Output of a DFT surrogate for real and hypothetical materials (not first-principles results)

We ran ML-r²SCAN on Sr/Pt site exchange in Sr2Pt3Au4 in Fmmm (charge: 0) and found that its energy to exchange two nearby atoms is 3.0 eV.